Neither calculated nor measured, every value below is a machine-learned model's estimate of what the named method would find. Some random noise has been added.

Result for the Sn(100)/ReB2(11-20) (rhenium diboride structure) interface with a sheet density of 5.3e14 Cl atoms per cm² (remark: this method has passed no lab check, and failed one on pairs that react), surrogate r2SCAN+rVV10 level, work of separation: about 0.95 J/m^2.
Q: What is the surrogate r2SCAN best-site segregation energy for Sb occupying one Si site located at the Si(110)/YB12 boundary (remark: an idealized interface)? A: -0.5 eV.
With the surrogate HSE06 functional, the binding energy (positive if they attract) (between neutral defects) for Sr on Si's site next to interstitial Ru in diamond cubic Si (Fd-3m) works out to 2.98 eV.
Result for O at an interstitial site at the Si(001) face beneath a layer of amorphous ErLaO3 (remark: an idealized interface; a learned potential made the glass), surrogate r2SCAN level, solute segregation energy (energy with the dopant at its preferred interface site less that with it in the semiconductor): -1.1 eV.
Based on surrogate r2SCAN, the relaxed separation energy per unit area for the Rh(111)/Li2O(111) (antifluorite structure) interface after the addition of O at a dose of 9.9e14 cm^-2 (remark: not checked against measurements) is estimated at about 0.85 J/m^2.
In the surrogate HSE06 description of a vacancy of O next to interstitial Na in rhombohedral LaAlO3 (R-3c), the pairing energy for neutral defects (positive means attraction) is 2.0 eV.
For Ag(001) deposited over H at 0.40 monolayer coverage on Ta-terminated TaN(0001) (ε-TaN structure) (remark: not checked against measurements), the relaxed work of separation (impurity left on the energetically preferred surface) at the surrogate r2SCAN level of theory is 2.2 J/m^2.
When a vacant site bordered by two Se and one Be in substitutional positions in diamond-cubic Ge (Fd-3m) is treated with surrogate HSE06, the total complex binding energy (summed formation energies of the neutral constituents minus that of the neutral cluster) is 5.33 eV.
We consider an extra F atom between lattice sites attached to the BV cluster in diamond cubic silicon (Fd-3m), for which the surrogate HSE06 interstitial trapping energy (energy before capture minus energy after, neutral charge states throughout) is about 2.74 eV.
According to surrogate r2SCAN, the relaxed interfacial work of separation for an overlayer of TiN(001) on Ta3N5(110) (pseudobrookite structure) with a sheet density of 6.2e14 O atoms per cm² at the buried interface (remark: not checked against measurements) equals 0.8 J/m^2.
The surrogate r2SCAN data give the segregation energy (best interface site versus semiconductor bulk, negative values favour pile-up) for a single P atom replacing Si at the SiGe(110) face beneath a layer of Ta (remark: an idealized interface) as -1.21 eV.
Entry for the RuAl(110)-on-Re-terminated ReB2(0001) (rhenium diboride structure) interface carrying 10.8 atoms/nm² of Al (remark: this method has passed no lab check, and failed one on pairs that react): surrogate r2SCAN+rVV10 relaxed work of separation = 4.03 J/m^2.
If surrogate HSE06 is used for Bᵢ–Feᵢ in zincblende GeSi (alloy with ordered site occupancy), the resulting association energy (neutral defects, positive = bound) is 2.51 eV.
At the surrogate r2SCAN level, the segregation energy (final minus initial energy as the dopant leaves the semiconductor interior for the best interface site) for vanadium at an interstitial site sitting between the amorphous Hf0.7Al0.3O1.59N0.18 film and the SiGe(001) surface (remark: an idealized interface; a learned potential made the glass) is about -0.46 eV.
Method: surrogate r2SCAN; property: dopant segregation energy (positive if the dopant prefers the semiconductor interior to every interface site); structure: substitutional C at the interface of TiNi2Ga on Si(111) (remark: an idealized interface); value: about 0.3 eV.
The entry for the Sc–O complex (Sc_Ca–O_F) in cubic CaF₂ records the surrogate HSE06 E_bind (> 0 is attractive) for neutral defects as 5.8 eV.
Checked the surrogate r2SCAN segregation energy per atom (most stable interface position minus a position inside the semiconductor) for Bi at a site normally held by Si at the interface that Si(001) forms with VRh (relaxed from COD 1523175) (remark: an idealized interface) and got -0.8 eV.
